Surrogate-model predictions

Within surrogate r2SCAN+rVV10, Sn(100) on Nb2C(0001) (anti-CdI2 structure) (remark: this method has passed no lab check, and failed one on pairs that react) is found to have an interface separation energy of 3.3 J m-2.